Surrogate-model predictions

MnPd(110) grown on Ir4Si5(100) was studied in surrogate r2SCAN+rVV10, where its work of separation equals 3.1 J/m².